Predictions of a model fitted to DFT for real and hypothetical materials (not first-principles results)

| Compound | Space group | Functional | Reflectivity (550 nm) [%] |
|---|---|---|---|
| HfSrAu2Ge4 | P4mm | ML-r2SCAN | 56.3 |